# Output of a DFT surrogate for materials that may not exist (not simulated directly)

RbNaMo2O4 (rubidium sodium molybdenum oxide) [P2/m, No. 10] | ML-r2SCAN+U and HSE06 | IR intensity of the most intense mode: 1648 km/mol
BaMn3Se4 (barium manganese selenide) [Pnma, No. 62] | ML-r2SCAN meta-GGA | atomization energy per atom: 4.02 eV/atom
ZrFe4Bi2 [P42/mnm] | ML-r2SCAN meta-GGA | product of resistivity and electron mean free path along the most favourable axis: 18.6 ×10⁻¹⁶ Ω m²
In2TiS5 [C2/m] | ML-r2SCAN+rVV10 | calculated density: 4.14 g/cm^3
O3Ga4 [P42/mnm, No. 136] | ML-r2SCAN meta-GGA | mean sound speed: 2.83 km/s
La2SF4 [R-3m] | ML-r2SCAN meta-GGA | frequency of the highest polar LO mode: 438 cm^-1
Sc3Ag2Hf7 intermetallic [R-3m, No. 166] | ML-r2SCAN meta-GGA | 400–700 nm absorption cross section per volume of a sphere in water in the small-particle limit: 16.3 μm²/μm³
Zn4Se3Te [P-43m] | ML-r2SCAN meta-GGA | frequency of the highest polar LO mode: 235 cm^-1
C28H28N2O8 [P-1, No. 2] | ML-r2SCAN + SOC | valence-band spin-splitting coefficient α: 0.0000 eV Å
F-43m CdS(111)A on Pmc21 ScAlN2(010) [wurtzite (10-10)], fit 2 | ML-r2SCAN+rVV10 | interface dipole (ID): 1.18 eV
Cr on AlN(0001) | ML-r2SCAN with HSE06 band edges (remark: this method failed a lab check) | p-type Schottky barrier height: 2.88 eV
CdGa2Cl8 [C2/m] | ML-r2SCAN+rVV10 | Poisson's ratio ν: 0.282